# Surrogate-model predictions for known or invented materials (not calculations)

[ML-r²SCAN+rVV10 with HSE06 band edges] Fm-3m Au(111) on Fdd2 Sr3P4(010) (remark: this method failed a lab check): n-type barrier height = 0.74 eV
[ML-r²SCAN with HSE06's shift] amorphous C84Zr16 oxide (remark: a learned potential made the glass; this method failed a lab check): estimated Tauc gap = 5.51 eV
[ML-HSE] ErAl3(YO3)4 (R32) (remark: 4f levels left out): estimated bandgap energy = 6.48 eV
[ML-r²SCAN+rVV10 with HSE06 band edges] single-layer MoSSe (Se side down) in contact with Ti(10-11) (remark: this method failed a lab check): n-type barrier height = 0.94 eV
[ML-r²SCAN] spinel ZnCr2Se4, (311) face: specific surface energy = 0.78 J/m^2
[an ML model of a dielectric-dependent hybrid with spin–orbit coupling] PbHfO3/NaNbO3 heterojunction grown on PbHfO3(001) (remark: this method failed a lab check): valence band offset Ev(PbHfO3) − Ev(NaNbO3) = 0.49 eV
[ML-r²SCAN+rVV10 with HSE06 band edges] single-layer PdS2 in contact with NiSi2(111) (remark: this method failed a lab check): n-type barrier height = 0.69 eV
[ML-r²SCAN with hybrid band edges] amorphous Si0.9B0.1O1.95–4H-SiC interface (remark: a learned potential made the glass; this method failed a lab check): ΔEc (barrier for electrons) = 3.19 eV
[ML-r²SCAN+rVV10] Cs6Hf3Cd2Se11 (P-421c) (remark: without LO-TO splitting): highest phonon wavenumber at q = 0 (without LO–TO splitting) = 268 cm-1
[ML-r²SCAN] Er3Cu3Sb4 (I-43d): r2SCAN-BTE orientationally averaged lattice thermal conductivity at 300 K in the isotopically pure limit = 2.07 W m-1 K-1
[ML-r²SCAN] CsRbGe2 (I41/acd): bulk modulus K = 14.9 GPa
[ML-r²SCAN] CrN (Pnma), neutral vacancy on the Cr sublattice (V_Cr), Cr-rich: formation energy E_f = 2.48 eV
[ML-r²SCAN+rVV10] bilayer Rb2ClF(H2O) (remark: this method failed a lab check): W_sep = 0.466 J/m^2
[ML-r²SCAN] TiGe4Pb3O12 (P1): hole mass = 2.57 m_0
[ML-SCAN] KSbO3 (Cmcm): estimated bandgap energy = 2.78 eV
[ML-r²SCAN with HSE06 band edges] Rb3BAs2 (P21/c), As self-interstitial (As_i) (remark: further charges may be stable): acceptor ionization energy (−/0) = 1.02 eV
[ML-r²SCAN and r²SCAN+rVV10] Sr(HSeO3)2 (P-1): static dielectric constant = 6.8
[ML-r²SCAN] SmNi3H (P63/mmc): bulk modulus K = 141 GPa
[ML-r²SCAN] Sn2GeSi (P4/nmm), (001) face: electron work function = 4.38 eV
[ML-r²SCAN+rVV10] Mo5Si3(101) with an Ag(111) overlayer (remark: this method failed a lab check): ideal work of separation = 2.48 J/m^2
[ML-HSE] a-As47Si31S13Ga9 (remark: a learned potential made the glass): estimated band gap excluding tail states = 2.02 eV
[ML-HSE06 with spin–orbit coupling] Al0.5625Ga0.4375As/In0.375Al0.5Ga0.125As heterojunction grown on GaAs(001) (remark: this method failed a lab check): conduction band offset Ec(In0.375Al0.5Ga0.125As) − Ec(Al0.5625Ga0.4375As) = -0.21 eV
[ML-r²SCAN with HSE06 band edges] Ni2Ga3 on InAlAs2(001) (remark: this method failed a lab check): n-type barrier height = 0.58 eV
[ML-HSE] CaRuCl6 (C2/m): estimated bandgap energy = 1.94 eV
[ML-r²SCAN+rVV10] LaCs3P2S8 (C2/c): bulk modulus K = 20.7 GPa
[ML-r²SCAN] TcAgF6 (P-1): estimated bandgap energy = 0.16 eV
[ML-r²SCAN] SnBiZrNbO7 (P41), (100) face: specific surface energy = 0.66 J/m^2
[ML-r²SCAN+rVV10] I4/mmm TiH2(112) on F-43m ErNiSb(110) (remark: this method failed a lab check): ideal work of separation = 1.87 J/m^2
[ML-r²SCAN+rVV10] bilayer BaSnF4 (remark: this method failed a lab check): W_sep = 0.322 J/m^2
[ML-r²SCAN, quasi-harmonic to first order] CaLa2Ga6 (P6/mmm): average linear CTE at 300 K (r2SCAN) = 13.3 ppm/K
[ML-r²SCAN] Nb2Ni9P (Immm): elastic shear modulus = 91 GPa
[an ML model of the study of a defect (r²SCAN, against HSE06's band edges)] MgO (Fm-3m), H interstitial defect (H_i) (remark: further charges may be stable): ΔEf of the defect at midgap under optimal growth conditions for its formation = 2.67 eV